ML estimates (not calculations):

We ran ML-r2SCAN+rVV10 on LaYOx glass (La:Y = 54:46) (remark: a learned potential made the glass) and found that its energy of formation from the elements is -3.72 eV/atom. When a (111)-oriented surface of SnCu2O5 in P2_1/c, No. 14 is calculated with ML-r2SCAN+rVV10, the E_vac − E_VBM is 6.75 eV. We ran ML-HSE on Pb2CoZrS3O12 in Pmn2_1, No. 31 and found that its estimated band gap is 4.70 eV. When a (111)-oriented surface of Se5As4 in Cmce, No. 64 is calculated with ML-r2SCAN+rVV10, the surface formation energy is 0.22 J/m2.